Approximate values from a learned model:

Task: estimate the ML-r2SCAN result for NO2YZr (Pna21, No. 33).
Answer: effective hole mass 1.96 m_e